Estimated by a model fitted to DFT

AlB2-type YbSi2(11-20)/TiSi2-type RuAl2(001) stack by ML-estimated r2SCAN+rVV10 (remark: this method failed a lab check: work of separation) → ideal work of separation (W_sep) 2.4 J m⁻²
Pm-3n Mo3Ge(110) on P63/mmc TiSe(10-10) by ML-estimated r2SCAN+rVV10 → ideal work of separation (W_sep) 3 J m⁻²
tetragonal TaAs(103)/fcc Cu(110) stack by ML-estimated r2SCAN+rVV10 → ideal work of separation (W_sep) 2.3 J m⁻²
rhombohedral NiS(02-21)/tetragonal VNi3(001) stack by ML-estimated r2SCAN+rVV10 → ideal work of separation (W_sep) 3.4 J m⁻²
Pnma Sb2Se3(100) on R-3m SrCN2(01-12) by ML-estimated r2SCAN+rVV10 → ideal work of separation (W_sep) 0.3 J m⁻²
rhombohedral HgIn(11-20)/fcc Cu(111) stack by ML-estimated r2SCAN+rVV10 → ideal work of separation (W_sep) 1.9 J m⁻²
hexagonal NbAu2(10-10)/cubic Mo3Ge(100) stack by ML-estimated r2SCAN+rVV10 → ideal work of separation (W_sep) 5.1 J m⁻²
hexagonal TaSi2(0001)/tetragonal MoO2(101) stack by ML-estimated r2SCAN+rVV10 → ideal work of separation (W_sep) 2.9 J m⁻²
trigonal SrMg2Sb2(0001)/orthorhombic SrCaSi(001) stack by ML-estimated r2SCAN+rVV10 → ideal work of separation (W_sep) 1.3 J m⁻²
tetragonal NbTe4(110)/monoclinic Ga2Se3(010) stack by ML-estimated r2SCAN+rVV10 (remark: this method failed a lab check: work of separation) → ideal work of separation (W_sep) 0.4 J m⁻²
tetragonal TaO2(100)/rock-salt KI(110) stack by ML-estimated r2SCAN+rVV10 (remark: this method failed a lab check: work of separation) → ideal work of separation (W_sep) 0.5 J m⁻²
rock-salt InTe(110)/NaCl-type ThGe(100) stack by ML-estimated r2SCAN+rVV10 → ideal work of separation (W_sep) 1.1 J m⁻²
rock-salt NaI(100)/cubic KCl(100) stack by ML-estimated r2SCAN+rVV10 → ideal work of separation (W_sep) 0.4 J m⁻²
rutile RuO2(110)/hexagonal Mg(10-10) stack by ML-estimated r2SCAN+rVV10 → ideal work of separation (W_sep) 3.3 J m⁻²
L12 NbRh3(110)/cubic TmAu(110) stack by ML-estimated r2SCAN+rVV10 → ideal work of separation (W_sep) 3.8 J m⁻²
tetragonal SnF4(001)/tetragonal CuInSe2(101) stack by ML-estimated r2SCAN+rVV10 → ideal work of separation (W_sep) 0.3 J m⁻²
tetragonal Ta3B2(110)/orthorhombic Ca2SnO4(010) stack by ML-estimated r2SCAN+rVV10 (remark: this method failed a lab check: work of separation) → ideal work of separation (W_sep) 3.7 J m⁻²
Pd(001) on LiGaO2(100) by ML-estimated r2SCAN+rVV10 (remark: this method failed a lab check: a work of adhesion's change between two substrates) → separation work 1.8 J m⁻²
B2 TbMg(111)/monoclinic Pt3Si(110) stack by ML-estimated r2SCAN+rVV10 → ideal work of separation (W_sep) 4.1 J m⁻²
cubic TaIr3(100)/hexagonal TaS2(0001) stack by ML-estimated r2SCAN+rVV10 → ideal work of separation (W_sep) 2.8 J m⁻²
MAX-phase Ti2GaN(0001)/tetragonal Sn(100) stack by ML-estimated r2SCAN+rVV10 → ideal work of separation (W_sep) 3.3 J m⁻²
rhombohedral KLaO2(0001)/trigonal AgScSe2(10-10) stack by ML-estimated r2SCAN+rVV10 → ideal work of separation (W_sep) 0.4 J m⁻²
cubic ScAl3(110)/bcc V(100) stack by ML-estimated r2SCAN+rVV10 → ideal work of separation (W_sep) 3.9 J m⁻²
hexagonal Ti2AlC(0001)/fcc Cu(110) stack by ML-estimated r2SCAN+rVV10 → ideal work of separation (W_sep) 4.1 J m⁻²
orthorhombic Sr2Nb2O7(010)/perovskite PrScO3(001) stack by ML-estimated r2SCAN+rVV10 → ideal work of separation (W_sep) 1.4 J m⁻²
trigonal MgBe2N2(10-11)/orthorhombic BaTiO3(010) stack by ML-estimated r2SCAN+rVV10 → ideal work of separation (W_sep) 0.8 J m⁻²
trigonal Sc2C(0001)/tetragonal WSi2(110) stack by ML-estimated r2SCAN+rVV10 → ideal work of separation (W_sep) 3.5 J m⁻²
F-43m GaP(100) on F-43m AlAs(110) by ML-estimated r2SCAN+rVV10 → ideal work of separation (W_sep) 1.1 J m⁻²
Fe(110) on NiGe(111) by ML-estimated r2SCAN+rVV10 (remark: this method has passed no lab check, and failed one on pairs that react) → separation work 3.4 J m⁻²
Ni(111) on Si-terminated Ti3SiC2(0001) by ML-estimated r2SCAN+rVV10 (remark: this method has passed no lab check, and failed one on pairs that react) → separation work 4.8 J m⁻²
cubic LaS(100)/hexagonal YCuO2(11-22) stack by ML-estimated r2SCAN+rVV10 (remark: this method failed a lab check: work of separation) → ideal work of separation (W_sep) 1.3 J m⁻²
cubic Mo3Ge(111)/hexagonal NbN(10-10) stack by ML-estimated r2SCAN+rVV10 → ideal work of separation (W_sep) 3.1 J m⁻²